Estimates for ideal, clean interfaces

## P63/mmc TaS2(0001) on I4/m Nb5Te4(110)
ML-predicted r2SCAN+rVV10 results
interfacial work of separation: 0.6 J/m²

## CaGeN2 (100) [I-42d]/KErTe2 (10-11) [R-3m]
ML-predicted r2SCAN+rVV10 results
interfacial work of separation: 0.9 J/m²

## NaInS2 (10-14) [R-3m]/Ge (110) [Fd-3m]
ML-predicted r2SCAN+rVV10 results
interfacial work of separation: 0.6 J/m²

## P63/mmc ScTe(10-13) on Fd-3m Ge(111)
ML-predicted r2SCAN+rVV10 results
remark: this method failed a lab check: work of separation
interfacial work of separation: 1.9 J/m²

## SrSi6N8 (010) [Imm2]/CaMg2Sb2 (0001) [P-3m1]
ML-predicted r2SCAN+rVV10 results
interfacial work of separation: 1.2 J/m²

## TiH2 (101) [I4/mmm]/PaIr3 (100) [Pm-3m]
ML-predicted r2SCAN+rVV10 results
interfacial work of separation: 3.5 J/m²

## Fm-3m Co(110) on P3121 IrGe4(0001)
ML-predicted r2SCAN+rVV10 results
interfacial work of separation: 3.5 J/m²

## CaZn2P2 (10-11) [P-3m1]/PtS (110) [P42/mmc]
ML-predicted r2SCAN+rVV10 results
interfacial work of separation: 1.4 J/m²

## Fe3Si (110) [Fm-3m]/CuGaSe2 (101) [I-42d]
ML-predicted r2SCAN+rVV10 results
remark: this method failed a lab check: work of separation
interfacial work of separation: 1.6 J/m²

## NbSe2 (0001) [P63/mmc]/LuMg (111) [Pm-3m]
ML-predicted r2SCAN+rVV10 results
interfacial work of separation: 2.4 J/m²

## BiVO4 (010) [C2/c]/NaF (100) [Fm-3m]
ML-predicted r2SCAN+rVV10 results
interfacial work of separation: 0.4 J/m²

## Pt2Si (101) [I4/mmm]/As2Te3 (001) [C2/m]
ML-predicted r2SCAN+rVV10 results
remark: this method failed a lab check: work of separation
interfacial work of separation: 1.1 J/m²

## TiGe2 (010) [Fddd]/YbPd (111) [Pm-3m]
ML-predicted r2SCAN+rVV10 results
interfacial work of separation: 2.9 J/m²

## HoHg (100) [Pm-3m]/Nb5N6 (0001) [P63/mcm]
ML-predicted r2SCAN+rVV10 results
interfacial work of separation: 3.3 J/m²

## Ru (0001) coating on C40-structured TaSi2 (0001)
ML-predicted r2SCAN+rVV10 results
remark: this method has passed no lab check, and failed one on pairs that react
interfacial work of separation: 5 J/m²

## LaRu2 (111) [Fd-3m]/CoSn2 (100) [I4/mcm]
ML-predicted r2SCAN+rVV10 results
interfacial work of separation: 2.6 J/m²

## BaWO4 (001) [I41/a]/NaYS2 (10-14) [R-3m]
ML-predicted r2SCAN+rVV10 results
interfacial work of separation: 0.9 J/m²

## C (110) [Fd-3m]/MgI2 (0001) [P-3m1]
ML-predicted r2SCAN+rVV10 results
interfacial work of separation: 0.3 J/m²

## Fd-3m LaRu2(110) on P4/nmm Bi2OS2(001)
ML-predicted r2SCAN+rVV10 results
remark: this method failed a lab check: work of separation
interfacial work of separation: 2.3 J/m²

## SnS2 (0001) [P-3m1]/LiC (101) [Immm]
ML-predicted r2SCAN+rVV10 results
interfacial work of separation: 0.4 J/m²

## CuAu (101) coating on C-terminated tungsten carbide-structured WC (0001)
ML-predicted r2SCAN+rVV10 results
remark: this method has passed no lab check, and failed one on pairs that react
interfacial work of separation: 3.3 J/m²

## F-43m CuI(100) on P42/mnm GeO2(100)
ML-predicted r2SCAN+rVV10 results
interfacial work of separation: 0.4 J/m²

## YGe (010) [Cmcm]/Cu3Al (100) [Pmmn]
ML-predicted r2SCAN+rVV10 results
interfacial work of separation: 2.4 J/m²

## TaRu (110) [P4/mmm]/TiAl (101) [P4/mmm]
ML-predicted r2SCAN+rVV10 results
interfacial work of separation: 4.2 J/m²

## PdGa (100) [P213]/InSe (0001) [P63/mmc]
ML-predicted r2SCAN+rVV10 results
remark: this method failed a lab check: work of separation
interfacial work of separation: 0.6 J/m²

## Pt (110) [Fm-3m]/Nb2Se (100) [C2/m]
ML-predicted r2SCAN+rVV10 results
interfacial work of separation: 3.4 J/m²

## Pnma SrCaSn(100) on P4/nmm Ba2OTe(001)
ML-predicted r2SCAN+rVV10 results
interfacial work of separation: 0.7 J/m²

## ThNi2 (0001) [P6/mmm]/Na2HgO2 (001) [I4/mmm]
ML-predicted r2SCAN+rVV10 results
remark: this method failed a lab check: work of separation
interfacial work of separation: 4.6 J/m²

## P-6m2 MoP(10-10) on P63/mmc VP(10-10)
ML-predicted r2SCAN+rVV10 results
interfacial work of separation: 2.9 J/m²

## ZrSiS (001) [P4/nmm]/ScF3 (100) [Pm-3m]
ML-predicted r2SCAN+rVV10 results
remark: this method failed a lab check: work of separation
interfacial work of separation: 0.6 J/m²

## RhTe (10-11) [P63/mmc]/BaO (100) [Fm-3m]
ML-predicted r2SCAN+rVV10 results
remark: this method failed a lab check: work of separation
interfacial work of separation: 0.9 J/m²

## Pm-3m BaZrO3(110) on Fddd Ag2SeO4(011)
ML-predicted r2SCAN+rVV10 results
interfacial work of separation: 1.5 J/m²